According to an ML model of a learned potential, amorphous Te<sub>55</sub>Ge<sub>30</sub>Ga<sub>10</sub>Si<sub>5</sub> has a density of 5.1 g/cm³. At the ML-r²SCAN level, monoclinic Ba<sub>2</sub>Y(BO<sub>3</sub>)<sub>2</sub>Br [P2<sub>1</sub>/m] shows an electronic permittivity by r2SCAN of 3.2. At the ML-r²SCAN level, Cr2RhGe5 [Pbam] shows a formation energy of -0.1 eV per atom. According to ML-r²SCAN+rVV10, C14H14N4Se4Zn [Cc] has a shear modulus of 5 GPa. At the ML-r²SCAN level, amorphous Ta79Cu16Ti5 (remark: a learned potential made the glass; the modulus is about 15% above a fully relaxed glass's) shows a Young's modulus of 130 GPa. According to ML-r²SCAN+rVV10, tetragonal CuCd<sub>2</sub>GaS<sub>4</sub> [I-42m] has a mean lattice thermal conductivity with one isotope of each element at 300 K by the Boltzmann equation in r2SCAN of 6 W/(m K). According to ML-r²SCAN, monoclinic Na<sub>3</sub>Ta<sub>8</sub>N<sub>12</sub> (120) [C2/m] has a work function of 2.7 eV. According to ML-r²SCAN+rVV10, monoclinic Rb<sub>2</sub>Si<sub>2</sub>S<sub>5</sub> [C2/c] has a hole mass of 5 m_e. At the ML-r²SCAN level, Li2Mg2W2O9 [P-3c1] shows a static dielectric constant of 14. At the ML-r²SCAN+rVV10 level, amorphous Si14Sb12Te74 (remark: a learned potential made the glass) shows a Young's modulus of 18 GPa. At the ML-HSE06 + SOC level, the AlAs/GaP interface on GaAs(001) (remark: this method failed a lab check) shows an electron barrier from the first layer into the second of -0.1 eV. At the ML-HSE06 + SOC level, the MgTe<sub>0.25</sub>S<sub>0.75</sub>/Cd<sub>0.3125</sub>Hg<sub>0.6875</sub>S interface on InP(110) (remark: this method failed a lab check) shows a hole barrier from the first layer into the second of -0.2 eV. At the ML-r²SCAN level, Mo4InC2As [P-6m2] shows a formation energy of -0.1 eV per atom. At the ML-HSE06 on a learned potential's paths level, arsenic vacancy migration in monoclinic Ca<sub>10</sub>As<sub>2</sub>S<sub>7</sub> [C2/m] (ion charge: 1, path: the easiest) shows a migration barrier of 2.1 eV. According to ML-r²SCAN, the (100) surface of K14LaTcSi4O20 [I-4] has a surface energy of 0.5 J/m². According to ML-LDA, rhombohedral Sc<sub>3</sub>Ni<sub>8</sub>Ge [R3m] has a shear modulus of 68 GPa. At the ML-HSE level, a lanthanum dopant on a barium site in cubic BaSe [Fm-3m] (remark: further charges may be stable) shows a transition level above valence band (+1/0) of 2.8 eV. At the ML-RPBE level, trigonal Al<sub>2</sub>InNi<sub>9</sub> (11-20) [P3m1] shows an adsorption energy of H by RPBE of -0.6 eV. At the ML-r²SCAN level, the (310) surface of Y5BTe4 [I4/m] shows a work function of 3.1 eV. At the ML-HSE06 + SOC level, the Al<sub>0.9375</sub>Ga<sub>0.0625</sub>As<sub>0.6875</sub>P<sub>0.3125</sub>/AlP interface on AlP(001) (remark: this method failed a lab check) shows an electron barrier from the first layer into the second of -0.1 eV. According to ML-r²SCAN+rVV10, rhombohedral Pr<sub>6</sub>Y<sub>9</sub>P<sub>6</sub>N<sub>4</sub> [R-3m] has a bulk modulus of 83 GPa. According to ML-r²SCAN+rVV10, amorphous As27Sb12In40Se21 (remark: a learned potential made the glass) has a density of 6.0 g/cm³. According to ML-r²SCAN+rVV10, tetragonal RbPaSeS<sub>2</sub> [P4/mmm] (absolute temperature 300 K) has an isotopically pure lattice thermal conductivity of 2.3 W/(m K). At the ML-r²SCAN+rVV10 with HSE06 band edges level, I4/m Hf5Te4(110) on R-3m RbLaO2(10-14), fit 2 (remark: this method failed a lab check) shows an electron barrier of 1.1 eV.